Surrogate-model predictions

rutile IrO2(110) grown on cubic V3Sn(100)
functional: estimated r2SCAN+rVV10
work per unit area to separate the interface into two free surfaces: 4.35 J/m2

CsCl-type TbZn(110) grown on cubic TbHg(111)
functional: estimated r2SCAN+rVV10
work per unit area to separate the interface into two free surfaces: 1.96 J/m2

orthorhombic Ni3B(001) grown on tetragonal Zr3GeO8(001)
functional: estimated r2SCAN+rVV10
remark: this method failed a lab check: work of separation
work per unit area to separate the interface into two free surfaces: 1.67 J/m2

Pt3Sn(111)/tetragonal zirconia-structured HfO2(001) interface
functional: estimated r2SCAN+rVV10
remark: this method failed a lab check: a work of adhesion's change between two substrates
reversible work per unit area to separate the interface into two free surfaces: 0.93 J/m2

bcc Mo(100) grown on cubic ScPdSb(100)
functional: estimated r2SCAN+rVV10
remark: this method failed a lab check: work of separation
work per unit area to separate the interface into two free surfaces: 3.61 J/m2

Sb(0001)/MgB2(10−11) interface
functional: estimated r2SCAN+rVV10
remark: this method has passed no lab check, and failed one on pairs that react
reversible work per unit area to separate the interface into two free surfaces: 0.9 J/m2

Pm-3m HoHg(111) on Pnma BaI2(001)
functional: estimated r2SCAN+rVV10
remark: this method failed a lab check: work of separation
work per unit area to separate the interface into two free surfaces: 0.98 J/m2

Pb(111)/Ta2Si(101) interface
functional: estimated r2SCAN+rVV10
remark: this method has passed no lab check, and failed one on pairs that react
reversible work per unit area to separate the interface into two free surfaces: 1.88 J/m2

cubic CoSi2(110) grown on tetragonal Cr5B3(101)
functional: estimated r2SCAN+rVV10
work per unit area to separate the interface into two free surfaces: 4.47 J/m2

V(110) on IrO2(110) (rutile structure)
functional: estimated r2SCAN+rVV10
remark: this method has passed no lab check, and failed one on pairs that react
reversible work per unit area to separate the interface into two free surfaces: 5.59 J/m2

β-WP2(021) grown on antifluorite Mg2Si(111)
functional: estimated r2SCAN+rVV10
remark: this method failed a lab check: work of separation
work per unit area to separate the interface into two free surfaces: 1.19 J/m2

Ce(001)/brookite-structured TiO2(110) interface
functional: estimated r2SCAN+rVV10
remark: this method failed a lab check: a work of adhesion's change between two substrates
reversible work per unit area to separate the interface into two free surfaces: 2.54 J/m2

orthorhombic Nb5B6(010) grown on hexagonal LaGa2(10-11)
functional: estimated r2SCAN+rVV10
work per unit area to separate the interface into two free surfaces: 2.97 J/m2

rutile CoF2(101) grown on rhombohedral Al2O3(0001)
functional: estimated r2SCAN+rVV10
work per unit area to separate the interface into two free surfaces: 0.9 J/m2

orthorhombic Cu3Sn(021) grown on cubic TiRu(111)
functional: estimated r2SCAN+rVV10
work per unit area to separate the interface into two free surfaces: 3.73 J/m2

trigonal Sb2Te(0001) grown on hexagonal Si3N4(10-10)
functional: estimated r2SCAN+rVV10
remark: this method failed a lab check: work of separation
work per unit area to separate the interface into two free surfaces: 1.09 J/m2

Pnma MoGe2(001) on P63/mmc K3Bi(0001)
functional: estimated r2SCAN+rVV10
remark: this method failed a lab check: work of separation
work per unit area to separate the interface into two free surfaces: 0.97 J/m2

cubic La(100) grown on C15 NdMg2(111)
functional: estimated r2SCAN+rVV10
work per unit area to separate the interface into two free surfaces: 1.73 J/m2

tetragonal HgCdTe2(100) [zincblende (110)] grown on rock-salt KI(100)
functional: estimated r2SCAN+rVV10
work per unit area to separate the interface into two free surfaces: 0.17 J/m2

hexagonal Zn(0001) grown on tetragonal Si3Ge(110) [diamond structure (100)]
functional: estimated r2SCAN+rVV10
remark: this method failed a lab check: work of separation
work per unit area to separate the interface into two free surfaces: 1.67 J/m2

Pm-3m TmMg(100) on P63/mmc Ta2GaC(0001)
functional: estimated r2SCAN+rVV10
work per unit area to separate the interface into two free surfaces: 3.39 J/m2

cubic BaNbO3(110) grown on CsCl-type SmRh(110)
functional: estimated r2SCAN+rVV10
work per unit area to separate the interface into two free surfaces: 1.88 J/m2

Ti(0001)/polar orthorhombic hafnia-structured ZrO2(210) interface
functional: estimated r2SCAN+rVV10
remark: this method failed a lab check: a work of adhesion's change between two substrates
reversible work per unit area to separate the interface into two free surfaces: 2.51 J/m2

hexagonal WC(10-10) grown on hexagonal Y5Ge3(0001)
functional: estimated r2SCAN+rVV10
work per unit area to separate the interface into two free surfaces: 2.93 J/m2